Machine-learning estimates for materials that may not exist

## SnZn2Al3 [P6/mmm]
ML-r2SCAN results
imaginary part of the dielectric constant due to interband transitions at 1.25 eV: 55

## La6Ni2Ru [P21/c]
ML-r2SCAN results
imaginary part of the dielectric constant due to interband transitions at 1.25 eV: 34

## Sr4Pd3Pt [Pmm2]
ML-r2SCAN results
imaginary part of the dielectric constant due to interband transitions at 1.25 eV: 20

## Nb2Rh5Pt5 [C2/m]
ML-r2SCAN results
imaginary part of the dielectric constant due to interband transitions at 1.25 eV: 55

## TiTaMgFe [P4mm]
ML-r2SCAN results
imaginary part of the dielectric constant due to interband transitions at 1.25 eV: 32

## Ti3Co4Sn [P4/mmm]
ML-r2SCAN results
imaginary part of the dielectric constant due to interband transitions at 1.25 eV: 13

## Y2Pt3CuSi4 [P-4m2]
ML-r2SCAN results
imaginary part of the dielectric constant due to interband transitions at 1.25 eV: 19

## MgNiIr2 [P4/mmm]
ML-r2SCAN results
imaginary part of the dielectric constant due to interband transitions at 1.25 eV: 45

## La5RuGe2 [Pbam]
ML-r2SCAN results
imaginary part of the dielectric constant due to interband transitions at 1.25 eV: 24

## MnAs8 [I4/mmm]
ML-r2SCAN results
imaginary part of the dielectric constant due to interband transitions at 1.25 eV: 45

## HfRh4Sb12 [Im-3]
ML-r2SCAN results
imaginary part of the dielectric constant due to interband transitions at 1.25 eV: 21

## Mg3TaTi2FeNi3 [F-43m]
ML-r2SCAN results
imaginary part of the dielectric constant due to interband transitions at 1.25 eV: 29

## Ce3Mg2ScInRh2 [P1]
ML-r2SCAN results
imaginary part of the dielectric constant due to interband transitions at 1.25 eV: 30

## La2Sn3Nb [Fmmm]
ML-r2SCAN results
imaginary part of the dielectric constant due to interband transitions at 1.25 eV: 24

## RuHf3S6 [R-3]
ML-r2SCAN results
imaginary part of the dielectric constant due to interband transitions at 1.25 eV: 10

## Pt12AlLi3 [P4/mmm]
ML-r2SCAN results
imaginary part of the dielectric constant due to interband transitions at 1.25 eV: 38

## Sr2Ga3Ge [Pmc21]
ML-r2SCAN results
imaginary part of the dielectric constant due to interband transitions at 1.25 eV: 13

## PrZrCd6 [P6/mmm]
ML-r2SCAN results
imaginary part of the dielectric constant due to interband transitions at 1.25 eV: 25

## LaInGe2 [P-3m1]
ML-r2SCAN results
imaginary part of the dielectric constant due to interband transitions at 1.25 eV: 24

## Nb2GeIr3 [P4/mmm]
ML-r2SCAN results
imaginary part of the dielectric constant due to interband transitions at 1.25 eV: 15

## Y6Mg23Pt [Fm-3m]
ML-r2SCAN results
imaginary part of the dielectric constant due to interband transitions at 1.25 eV: 38

## Mg3Au3Al2 [C2/m]
ML-r2SCAN results
imaginary part of the dielectric constant due to interband transitions at 1.25 eV: 35

## Ca3Y3Ni4 [Amm2]
ML-r2SCAN results
imaginary part of the dielectric constant due to interband transitions at 1.25 eV: 28

## Sr2IO6 [P4/mnc]
ML-r2SCAN results
imaginary part of the dielectric constant due to interband transitions at 1.25 eV: 0.9